Surrogate-model predictions

With ML-estimated HSE06 hybrid DFT, we obtain for the vacancy-zinc pair (v$_\text{Ti}$–Zn$_\text{Ti}$) in rutile (titanium dioxide) a complex binding energy for neutral defects (energy released on pairing) of 0.69 eV.